Estimates, from a fitted model

Moreover, BaV2Mo2O12 [P21/c] has an ML-estimated enthalpy of formation of -2.3 eV/at.. Moreover, YAlSnSe has an ML-estimated melting temperature of 1526 kelvin. Moreover, Cd3Se2I2 has an ML-estimated band gap of 2.32 eV. Moreover, AlNi₅ has an ML-estimated enthalpy of formation of -0.25 eV/at.. Moreover, KVH₂O₂ has an ML-estimated volume per atom of 12.76 Å³. Moreover, BePt has an ML-estimated Debye temperature of 400 K. Moreover, Te5S8 [C2/m] has an ML-estimated enthalpy of formation of -0.05 eV/at.. Moreover, LaIn (F4̄3m, cubic) has an ML-estimated elastic constant C11 of 63 GPa.